ML-r2SCAN meta-GGA gives TcMnOs6 (P-6m2) an ωp of 5.0 eV.
ML-r2SCAN meta-GGA predicts that tetragonal HfYNi (I4/mmm) has an ωp of 3.4 eV.
ML-r²SCAN with HSE06 band edges predicts that an yttrium-on-titanium antisite (Y_Ti) in monoclinic YTiBO5 (C2/c) (defect formation energy minimized over growth conditions) (remark: further charges may be stable) has a formation energy for EF in the middle of the band gap of 1.8 eV.
ML-r2SCAN meta-GGA predicts that melt-quenched amorphous Sr0.64Ga0.36O0.829N0.234 (remark: a learned potential made the glass) has an estimated Eg including tail states of 2.2 eV.
ML-r2SCAN meta-GGA predicts that a W3Tl/HfO2 stack (remark: a learned potential made the glass) has an unrelaxed work of separation of 0.8 J/m2.
ML-r²SCAN+rVV10 gives trigonal CdCuGe2Te2Se4 (P31m) a formation energy of -0.2 eV/atom.
ML-r²SCAN with HSE06 band edges predicts that a cobalt-on-magnesium antisite (Co_Mg) in cubic MgCo2Se4 (Fd-3m) (defect formation energy minimized over growth conditions) (remark: further charges may be stable) has a formation energy for EF in the middle of the band gap of 0.0 eV.
ML-HSE06 hybrid DFT predicts that a fluorine-on-oxygen substitution (F_O) in trigonal BaBiSbO6 (P-31c) (remark: further charges may be stable) has a (+/0) thermodynamic transition level above the valence band edge of 2.7 eV.
ML-DFT (PBEsol) predicts that tetragonal U2Sb (110) (I4/mmm) has an electron work function of 3.5 eV.
ML-r²SCAN+rVV10 with HSE06 band edges predicts that Cr(110) in contact with BaWO4(001) has an n-type Schottky barrier height of 1.5 eV.
ML-HSE06 hybrid DFT predicts that the (001) surface of BiIrS (P21/c) (from the bulk band edges) has an ionisation energy of 5.0 eV.
ML-r²SCAN+rVV10 with HSE06 band edges gives P42/mnm GeO2(100) on F-43m GaP(110) a valence band offset of GeO2 with respect to GaP of -2.9 eV.